Estimates, from a fitted model

For each compound: ML-estimated lattice thermal conductivity κ_L [W/(m K)]; ML-estimated modulus of rigidity [GPa]; ML-estimated formation enthalpy per atom [eV/atom]; ML-estimated volume per atom [Å^3]
MgPd2Sb2Ti | 3.20 42 -0.72 19.56
ZnSb2Te [Im-3] | 1.84 23 -0.22 29.0
Eu0.94Cu0.2Co3.8Sb12.08 | 2.16 52 -0.26 22.9
CoSi0.9Ge0.1 | 6.8 110 -0.46 11.29
As3Pt | 11.2 70 -0.41 19.39
Nb0.81Co0.4Rh0.6Sb | 3.31 62 -0.48 18.70
Yb2Zn0.7Cd0.3Sb2 | 1.08 28 -0.9 27.3
CeOs4P2 | 5.4 90 -0.52 15.60
SbTe3 | 1.31 15 -0.08 32.6
Pb0.4Sn0.4In0.192Ga0.008S | 0.66 21 -0.54 24.9
NbS2V | 15.3 90 -1.1 14.84
Nb0.86CoSb0.32O0.68 [F-43m] | 7.1 77 -1.1 13.24
Ba0.8836Sr0.0564Fe4Sb12.07 | 1.90 53 -0.21 23.0
AgCrTe2 [R3m] | 0.51 18 -0.32 25.1
InNbPt2 | 1.64 48 -0.57 16.75
CeNi0.288Pd0.512Bi2.03 | 1.18 28 -0.73 26.6
PbS0.33Se0.67 | 1.45 27 -0.50 27.8
MnPbS7Ti2 | 1.27 25 -1.1 20.7
AsKNa2 | 0.93 14 -0.53 26.2
Si0.2Te0.2Pb0.8Se0.8 | 0.494 17 -0.44 29.1
Ce3TiP5 | 3.43 52 -1.5 20.8
Au2GaLi | 2.06 24 -0.40 15.49
Te0.8S0.2 | 1.15 14 0.00 31.2
ScCu0.8Ag0.2Te2 [I-42d] | 1.14 21 -0.9 26.4
MnNi1.75As0.94P0.06 | 2.53 39 -0.35 12.65
Mn1.8Fe1.2P | 7.7 80 -0.44 11.64
GaGeTe3 | 1.37 16 -0.27 29.8
AgLi9Sb4Sr | 1.54 29 -0.71 20.5
Yb0.94Sb12.07Fe3.2Os0.8 | 1.21 55 -0.19 22.5
As2Ce4NiP3 | 4.04 44 -1.4 22.9
OSiTe3 | 1.53 13 -0.62 27.6
Fe2S3Se3Tb2 | 2.66 29 -1.3 21.0